- Ba4Sr2Sc3Cl21 (110) surface (space group P4mm): ML-r2SCAN+rVV10 γ_surf 0.34 J m⁻²
- Ga0.125In0.875P/Al0.4375In0.5625P grown on GaAs(001): ML-HSE06+SOC (remark: this method failed a lab check) barrier height for holes going from the first layer to the second layer 0.35 eV
- CuMo2Te6 (space group C2/m): ML-HSE06 estimated band gap 0.00 eV
- Al0.79Mg0.21O1.395 glass: ML-r²SCAN (remark: a learned potential made the glass) static relative permittivity 8.6
- Ba4La3YGe8Au8 (space group Pmm2): ML-r²SCAN estimated band gap 0.00 eV
- Si0.55Mg0.34Sc0.11OxNy glass (N/(N+O) = 0.14): ML-r²SCAN (remark: a learned potential made the glass) form. energy -2.72 eV atom⁻¹
- Ge31As12 (space group R32), point defect Va(As): ML-r2SCAN+rVV10 with HSE06 band edges (remark: further charges may be stable) (0/−) acceptor level above the valence band 0.24 eV
- Rb2ZnH4 (space group Cmmm), (110) surface: ML-r2SCAN+rVV10 IP 4.25 eV
- In3GaO6 (space group R-3), point defect Va(Ga): ML-r2SCAN with HSE06 band edges (remark: further charges may be stable) (+/0) donor level above the valence band 1.43 eV
- VCr3Ga (space group P42/mnm): ML-r²SCAN E_form -0.05 eV atom⁻¹
- amorphous SiO2/HfO2 interface modified by an oxide layer of 50 at.% Ga and 50 at.% P on a cation basis: ML-r²SCAN (remark: a learned potential made the glass; this method failed a lab check; the HfO2 is largely crystalline) threshold-voltage change (ΔVTH) -0.156 V
- Ge14H13N3O7 (space group I-42m): ML-r2SCAN+rVV10 E_form -0.52 eV atom⁻¹
- ZnGeO2 (space group P21): ML-r2SCAN+U+rVV10 effective mass of a hole (m*h) 1.49 m_e
- Cu15Cd16CoO16Se16 (space group P1): ML-HSE06 estimated band gap 0.11 eV
- Si3Hg4GeN8 (space group Pbam), point defect Zr(Ge): ML-r2SCAN with HSE06 band edges (remark: further charges may be stable) (0/−) acceptor level above the valence band 2.33 eV
- Im-3m Mo(110) on F-43m BeSe(100): ML-r2SCAN+rVV10 with HSE06 band edges (remark: this method failed a lab check) electron injection barrier 1.82 eV